# Predictions of a model fitted to DFT for possibly hypothetical materials (not calculations)

We ran ML-r2SCAN meta-GGA on AgAlIn (Pmmm) and found that its solar absorptance α_s (opaque) is 23.6 %.

When Ca₉Cr₃Dy₂S₁₇ (Cmmm) is calculated with ML-r2SCAN meta-GGA, the solar absorptance α_s (opaque) is 81.5 %.